Approximate values: calculated results with some random noise added.

In the approximate r²SCAN description of migration of the F interstitial in θ-Al2O3 (C2/m, No. 12, -1 charge state), the upper bound on the 3D migration barrier is about 1.6 eV.
We report the approximate r²SCAN upper-bound estimate of the (0 0 1) in-plane migration energy barrier for migration of the Ti interstitial in ordered crystalline ZnGaInO4 (P2/m, No. 10, +4 charge state) (remark: In r2SCAN a form with the displaced host atom further from the guest, or the host further rearranged, lies up to 0.9 eV below the lowest compact form) as about 2.3 eV.
The upper bound on the 3D migration barrier obtained with approximate r²SCAN for migration of the In interstitial in zircon-type ZrSiO4 (I41/amd, No. 141, +3 charge state) is 1.74 eV.
For the In–vacancy pair moving on the Hf sublattice in monoclinic HfO2 (P21/c, No. 14, -5 charge state) (remark: The guest and the vacancy have formal charges of one sign, so they may repel, and be kept together only by the definition), the approximate r²SCAN upper bound on the 3D migration barrier is 4.12 eV.
The upper bound on the 3D migration barrier for migration of the Co interstitial in ordered ferroelectric Hf0.5Zr0.5O2 (Pc, No. 7, neutral, unpaired electrons: 1), according to approximate r²SCAN, is 2.7 eV.
Approximate r²SCAN | K migration by the interstitial mechanism in SiC (P63mc, 4H, charge +1) (remark: r2SCAN's barrier changed by -0.42 eV from the smaller supercell to the larger, so it may not be converged in the cell's size; At the highest saddle the closed shell isn't the lowest electronic state) | upper bound on the 3D migration barrier | about 3.21 eV
If you need the upper bound on the 3D migration barrier for migration of the Mg interstitial in polar orthorhombic HfO2 (Pca21, No. 29, +2 charge state), approximate r²SCAN gives 3.84 eV.
In this work, the upper-bound estimate of the (1 0 0) in-plane migration energy barrier for migration of the Zr interstitial in β-Ga2O3 (C2/m, No. 12, +4 charge state) (remark: In r2SCAN a form with the displaced host atom further from the guest, or the host further rearranged, lies up to 0.2 eV below the lowest compact form) at the approximate r²SCAN level is 2.40 eV.
Question: For migration of the Na interstitial in rhombohedral YOF (R-3m, No. 166, +1 charge state), what is the upper bound on the 3D migration barrier in approximate r²SCAN? Answer: about 3.2 eV.
The approximate r²SCAN data give the upper-bound estimate of the (0 1 0) in-plane migration energy barrier for migration of the Sn interstitial in polar orthorhombic HfO2 (Pca21, No. 29, +4 charge state) (remark: r2SCAN's barrier changed by +0.41 eV from the smaller supercell to the larger, so it may not be converged in the cell's size) as 2.9 eV.
